{"formula": "Si13Ir16", "sg": "I-43m", "xc": "ML-r2SCAN, quasi-harmonic to first order", "direction-averaged linear expansion coefficient α_L(300 K) computed with the r2SCAN functional [×10⁻⁶ K⁻¹]": 5.7}
{"formula": "orthorhombic AlTiTaO6", "sg": "Pnc2, #30", "xc": "ML-r²SCAN", "mean linear CTE at 300 K [×10⁻⁶ K⁻¹]": 5.9}
{"formula": "tetragonal Hf2Si", "sg": "I4/mcm, #140", "xc": "ML-r2SCAN, quasi-harmonic to first order", "direction-averaged linear expansion coefficient α_L(300 K) computed with the r2SCAN functional [×10⁻⁶ K⁻¹]": 6.8}
{"formula": "cubic Mo3Al", "sg": "Pm-3n, #223", "xc": "ML-r²SCAN", "mean linear CTE at 300 K [×10⁻⁶ K⁻¹]": 5.6}
{"formula": "tetragonal Ca2Lu3GaSi2O12", "sg": "I41/acd, #142", "xc": "ML-r2SCAN, quasi-harmonic to first order", "direction-averaged linear expansion coefficient α_L(300 K) computed with the r2SCAN functional [×10⁻⁶ K⁻¹]": 7.3}
{"formula": "rhombohedral Ti12NbP8Pt2N4", "sg": "R3m, #160", "xc": "ML-r²SCAN", "mean linear CTE at 300 K [×10⁻⁶ K⁻¹]": 8.6}
{"formula": "rhombohedral La2InN", "sg": "R-3m, #166", "xc": "ML-r2SCAN, quasi-harmonic to first order", "direction-averaged linear expansion coefficient α_L(300 K) computed with the r2SCAN functional [×10⁻⁶ K⁻¹]": 11.8}
{"formula": "cubic Ti4C3N", "sg": "Pm-3m, #221", "xc": "ML-r²SCAN", "mean linear CTE at 300 K [×10⁻⁶ K⁻¹]": 6.3}
{"formula": "Zr2ScAgGe2Te10", "sg": "P-31m", "xc": "ML-r2SCAN+rVV10, quasi-harmonic to first order", "direction-averaged linear expansion coefficient α_L(300 K) computed with the r2SCAN functional [×10⁻⁶ K⁻¹]": 15.0}
{"formula": "tetragonal MgZn7Bi24", "sg": "P-4m2, #115", "xc": "ML-r²SCAN", "mean linear CTE at 300 K [×10⁻⁶ K⁻¹]": 12.5}
{"formula": "hexagonal Ga2Se", "sg": "P63/mmc, #194", "xc": "ML-r²SCAN", "mean linear CTE at 300 K [×10⁻⁶ K⁻¹]": 19.0}
{"formula": "Li2BeS2", "sg": "Ibam", "xc": "ML-r²SCAN", "mean linear CTE at 300 K [×10⁻⁶ K⁻¹]": 22.0}